Machine-learning estimates, not calculations

According to ML-HSE06, the La-Sb pair (LaGe–SbGe) in tetragonal germania (remark: shallow levels aren't counted) has a (0/+) level relative to the valence band maximum of 0.57 eV.

At the ML-HSE06 level, the Mg-O pair (Mg_Ge–O_i) in zinc-blende Si0.5Ge0.5 in No. 216 (an ordered alloy) (remark: shallow levels aren't counted) shows a (2-/0) level relative to the valence band maximum of 0.72 eV.

According to estimated HSE06, interstitial F next to interstitial Ni in monoclinic ZrO2 in P21/c (remark: shallow levels aren't counted) has a (-/0) level relative to the valence band maximum of 3.39 eV.

At the ML-predicted HSE06 level, the As-vacancy pair (AsGa–VGa) in ZB gallium(III) arsenide shows a complex binding energy (energy released on pairing) for E_F at the VBM of 0.72 eV.

At the ML-predicted HSE06 level, interstitial H next to interstitial Na in C in Fd-3m shows a complex binding energy (energy released on pairing) for H_i^0 + Na_i^+ ⇌ (H_i–Na_i)^+ of 0.48 eV.

At the estimated r2SCAN level, I_i diffusion in wurtzite aluminum nitride in No. 186 (1- charge state) shows a migration barrier of 1.33 eV.

At the ML-predicted HSE06 level, Se on O's site next to a vacancy of O in HfO2 in Pca21 shows a complex binding energy (energy released on pairing) for neutral defects of 0.6 eV.

According to estimated HSE06, the Cl-vacancy pair (ClO–VO) in cubic yttria (remark: shallow levels aren't counted) has a (+/2+) level relative to the valence band maximum of 3.97 eV.

At the surrogate HSE06 level, the B-N pair (B_Al–N_i) in alpha-aluminum oxide in No. 167 shows a complex binding energy (energy released on pairing) for B_Al^+ + N_i^2+ ⇌ (B_Al–N_i)^3+ of 1.76 eV.

At the ML-predicted HSE06 level, the In-Y pair (InLa–YLa) in rhombohedral perovskite LAO (remark: shallow levels aren't counted) shows a (+/2+) level relative to the valence band maximum of 0.13 eV.

According to ML-predicted HSE06, a missing O atom adjacent to vanadium in an interstitial position in alpha-quartz silicon dioxide in No. 154 (remark: shallow levels aren't counted) has a (2+/4+) level's depth below the conduction band minimum of 6.76 eV.

According to ML-predicted HSE06, Be on Ga's site next to interstitial H in zinc-blende GaP in F-43m (remark: shallow levels aren't counted) has a (2-/0) level relative to the valence band maximum of 1.92 eV.

According to ML-predicted HSE06, the C-K pair (C_O–K_i) in rock-salt magnesia has a complex binding energy (energy released on pairing) for neutral defects of 3.88 eV.

According to surrogate HSE06, the Hf-Mo pair (HfLa–MoLa) in A-type lanthana (remark: shallow levels aren't counted) has a (3-/2-) level relative to the valence band maximum of 4.98 eV.

At the ML-estimated HSE06 level, the Cu-Ge pair (CuSi–GeC) in 4H-silicon carbide (remark: shallow levels aren't counted) shows a (3-/2-) level's depth below the conduction band minimum of 0.24 eV.

At the surrogate HSE06 level, the Sr-vacancy pair (SrIn–VIn) in zinc-blende indium(III) phosphide in No. 216 (remark: shallow levels aren't counted) shows a (0/+) level's depth below the conduction band minimum of 1.04 eV.